These calculated values have been blurred a little, so none is exact

At the approximate HSE06 level, a nearest-neighbor pair of a hydrogen atom at an interstitial site and a hydrogen interstitial in ZnTe (F-43m) shows a pair binding energy at total charge 0 of 2.54 eV.